Values estimated by a neural network for possibly hypothetical materials (not simulated directly)

Calculations on Gd2Os (P-3m1) with ML-r2SCAN+rVV10 yield a formation energy of -0.09 eV/atom. With ML-r2SCAN+rVV10 with HSE06 band edges, we obtain for the ZrN (100)–single-layer antimonene interface (remark: this method failed a lab check) an electron barrier of 0.52 eV. With ML-r2SCAN+rVV10, we obtain for the Sn (100)/Y₂SiO₅ (001) (X2 oxyorthosilicate type) interface (remark: this method failed a lab check) a work of separation of 0.66 J/m². Calculations on bilayer AcTe2Se with ML-r2SCAN+rVV10 (remark: this method failed a lab check) yield a work of separation of 0.361 J/m². With ML-r2SCAN+rVV10 with HSE06 band edges, we obtain for a Rb₂Se (111)/MgTi₂O₅ (001) stack a valence offset (film less substrate) of 2.19 eV. With ML-r2SCAN, we obtain for the (102) surface plane of orthorhombic sodium strontium phosphide (NaSrP) (Pnma) a surface energy of 0.68 J/m2. Calculations on the Bi (0001)/CaO (001) (rock salt type) interface with ML-r2SCAN+rVV10 with HSE06 band edges yield an electron barrier of 3.65 eV. With ML-r2SCAN, we obtain for Fe3Si3As4P2 (P-1) an electronic permittivity by r2SCAN of 20.4. Calculations on the (100) surface plane of orthorhombic Ca₃Ga₂Al₉ intermetallic (Immm) with ML-r2SCAN yield a work function of 3.87 eV. Calculations on Sr2GaNbO6 (R-3m) with ML-r2SCAN yield a mean electron effective mass of 1.43 m_e. With ML-r2SCAN, we obtain for the Ge–Ta antisite pair in monoclinic AgGeTaO₅ (C2/c) (charge: 0) an energy to exchange two nearby atoms of 1.37 eV. With ML-r2SCAN with HSE06's shift, we obtain for amorphous silicon indium oxide (In/(Si+In) = 0.08) (remark: a learned potential made the glass; this method failed a lab check) a predicted Tauc gap of 5.64 eV. Calculations on monoclinic tantalum vanadium oxide (TaVO₄) (P2₁/c) with ML-HSE06 yield an electronic permittivity of 5.24. With ML-r2SCAN, we obtain for rhombohedral LiSr₄CeZn₄As₇ (R3m) an electronic permittivity by r2SCAN of 11.5. With ML-r2SCAN+rVV10, we obtain for Al (111) grown on Co₂Si (001) (remark: this method failed a lab check) a work of separation of 3.57 J/m². Calculations on amorphous lead tungsten tellurium oxide (W/(Pb+W+Te) = 0.3, Te/(Pb+W+Te) = 0.15) with ML-r2SCAN (remark: a learned potential made the glass) yield a static dielectric constant of 20.0.